Properties predicted by machine learning for real and hypothetical materials (not calculations):

KErHgTe3 [Cmcm] / ML-r²SCAN / formation energy -1.14 eV atom⁻¹
Na2LiVO4 [P-1] / ML-r²SCAN / shear modulus G 24.1 GPa
Gd6MoO12 [R-3], (5-3-22) slab / ML-RPBE / E_ads(S) from RPBE 0.13 eV
In24Al7SbP32 [P1] / ML-r²SCAN / r2SCAN electronic dielectric constant 9.6
La7Se2N5 [R-3m] / ML-r²SCAN / bulk modulus K 103 GPa
CsBi2CuSe4 [Cmc21], Bi on Cu's site, in the growth that favours it most / ML-r2SCAN+rVV10 with HSE06 band edges (remark: further charges may be stable) / formation energy with the Fermi level at midgap 0.56 eV
amorphous La77Hf23 oxide / ML-r²SCAN (remark: a learned potential made the glass) / static relative permittivity 25.1
PdSb2 (111) (Pa-3) on Cu2MgSiS4 (010) (Pmn21), lattice match 2 / ML-r2SCAN+rVV10 (remark: this method failed a lab check) / ideal work of separation 0.79 J/m2
CuGaO2 [R-3m] / ML-r2SCAN, quasi-harmonic to first order / r²SCAN orientation-averaged coefficient of linear thermal expansion at 300 K 6.8 10⁻⁶/K
Sc3PtGe3 [C2/m] / ML-r²SCAN / formation energy -1.00 eV atom⁻¹
ML PtS2 contacted by Sb (0001) / ML-r2SCAN+rVV10 with HSE06 band edges (remark: this method failed a lab check) / n-type Schottky barrier height 0.45 eV
CaNiBi [F-43m] / ML-r2SCAN+rVV10 / predicted energy band gap 0.00 eV
amorphous SiO2-Al2O3 (molar ratio 98:2) / ML-r2SCAN+rVV10 (remark: a learned potential made the glass) / per-atom formation energy -2.98 eV atom⁻¹
crystalline AgZn/a-HfO2 interface, interfacial oxygen 4.5 nm⁻² / ML-r²SCAN (remark: a learned potential made the glass) / ideal work of separation with unrelaxed surfaces 3.28 J/m2
Sr2SnS4 [Pnma] / ML-r2SCAN+rVV10 / hole eff. mass 1.90 m_e
OB2 [P6/mmm], B vacancy migration, path: the easiest / ML-r2SCAN on a learned potential's paths / diffusion barrier 1.59 eV
Rb3(SeH)Se [P21/c] / ML-r2SCAN+rVV10 / hole eff. mass 7.7 m_e
ML SnS2 contacted by Sc (10-10) / ML-r2SCAN+rVV10 with HSE06 band edges (remark: this method failed a lab check) / n-type Schottky barrier height 0.66 eV
AlAs1−xSbx (x = 0.4375)/ZnS0.25Se0.0625Te0.6875 interface, pseudomorphic on Hg0.375Cd0.625S(001) / ML-HSE06+SOC (remark: this method failed a lab check) / conduction band offset of the second layer with respect to the first layer -0.02 eV
Ca (111) on a B-terminated aluminium diboride-structured NbB2 (0001) substrate / ML-r2SCAN+rVV10 (remark: this method failed a lab check) / ideal work of separation 3.34 J/m2
Au (100) (Fm-3m)/BaCu2O2 (112) (I41/amd) stack / ML-r2SCAN+rVV10 with HSE06 band edges (remark: this method failed a lab check) / n-type Schottky barrier height 1.57 eV
Ti2AlC (0001) (P63/mmc) on Ti (10-10) (P63/mmc) / ML-r2SCAN+rVV10 (remark: this method failed a lab check) / ideal work of separation 4.18 J/m2
CsCuGeH2 [P63/mmc] / ML-r²SCAN / unscreened plasma frequency ωp from the r²SCAN functional 2.83 eV
ZrRu6As4 [P-6m2], (30-31) slab / ML-r²SCAN / surface energy 1.72 J/m2